Machine-learning estimates, not calculations

cubic YPd₃ (111)/trigonal Ni₂In₃ (0001) interface by ML-predicted r2SCAN+rVV10 => work of separation 2.44 J/m²
cubic LaRu₂ (100)/cubic Po (100) interface by ML-predicted r2SCAN+rVV10 => work of separation 2.21 J/m²